Estimates, from a fitted model

Table. ML-estimated bandgap [electron volts].
Pr2S0.6Se0.4O2, 3.6
MgZn2TeS6, 2.2
GdH2BrO2 (P21/m), 5.6
Ag0.98Au0.02CrSe2, 0.51
Mn0.99Al0.01Se, 3.2
FeBF4, 4.6
MoS0.21Se1.79, 1.6
YCd0.8CuHg0.2S3, 2.2